Machine-learning estimates, not calculations

SrTe(100) grown on Sr4As2O(001) | estimated r²SCAN+rVV10 | ideal work of separation (W_sep): 0.95 J m⁻²
AlP(100) grown on TlInS2(0001) | estimated r²SCAN+rVV10 | ideal work of separation (W_sep): 0.35 J m⁻²